formula, theory, remark, n-type Schottky barrier [eV]
1L-MoTe₂ supported on ZrTe₂, ML-r²SCAN+rVV10 with HSE06 band edges, this method failed a lab check, 1.17